Machine-learning estimates, not calculations

We ran estimated HSE06 hybrid DFT on the Ge_Si-Al_C associate in 4H-silicon carbide and found that its association energy (Fermi level in the middle of the gap, positive means attraction) is -0.02 eV.
We ran ML-estimated HSE06 hybrid DFT on a vacancy of Zr next to interstitial Co in monoclinic ZrO2 (space group P21/c) and found that its association energy ((v_Zr–Co_i)^2- formed from v_Zr^4- + Co_i^2+, positive means attraction) is 3.76 eV.
We ran ML-estimated HSE06 hybrid DFT on the Cu_Hf-Al_Hf associate in baddeleyite-type hafnium oxide and found that its association energy (Fermi level in the middle of the gap, positive means attraction) is 0.18 eV.
We ran estimated HSE06 hybrid DFT on the Re_Al-K_Al associate in alpha-alumina and found that its association energy ((K_Al–Re_Al)^3+ formed from K_Al^0 + Re_Al^3+, positive means attraction) is 1.26 eV.
When the Na_i-v_Si associate in silicon (Si) is calculated with estimated HSE06 hybrid DFT, the association energy ((v_Si–Na_i)^2- formed from v_Si^2- + Na_i^+ + e⁻, positive means attraction) is 1.46 eV.